Surrogate-model predictions for possibly hypothetical materials (not calculations).

Compound & Symmetry & Theory & Estimated bandgap energy [eV] \\
\hline
NaCaSbTe3 & Cm & ML-DFT-HSE06 & 1.24 \\
orthorhombic SnZr$_2$O$_5$ & Cmcm & ML-DFT-HSE06 & 3.17 \\
monoclinic Ga$_2$BeCuSi$_3$BGe$_8$ & Pc & ML-DFT-HSE06 & 0.61 \\
ZrSi7S16 & I-4 & ML-DFT-HSE06 & 3.27 \\
monoclinic Pd$_5$Te$_2$ & C2/m & ML-DFT-HSE06 & 0.00 \\
cubic AlCoGe & F$\bar{4}$3m & ML-DFT-HSE06 & 0.00 \\
cubic Cr$_4$MnAgSe$_8$ & F$\bar{4}$3m & ML-DFT-HSE06 & 0.00 \\
NaLiCdO2 & C2/m & ML-DFT-HSE06 & 2.52 \\
Ce3MoN6 & Cmc21 & ML-DFT-HSE06 & 2.44 \\
Ti4CO5 & C2/m & ML-DFT-HSE06 & 0.00 \\
monoclinic In$_3$LaY$_2$Po$_6$ & C2/m & ML-DFT-HSE06 & 0.32 \\
orthorhombic Si$_3$TeSe$_2$O$_3$ & Pnnm & ML-GW (G0W0@r²SCAN) & 4.68 \\
CaCuScSe3 & P21/m & ML-DFT-HSE06 & 1.20 \\
trigonal SnTiHfC & P$\bar{3}$m1 & ML-DFT-HSE06 & 0.00 \\
rhombohedral GaAl$_2$YC$_3$ & R3m & ML-DFT-HSE06 & 1.02 \\
rhombohedral Hg$_3$SrLi$_2$O$_8$ & R$\bar{3}$m & ML-DFT-HSE06 & 1.02 \\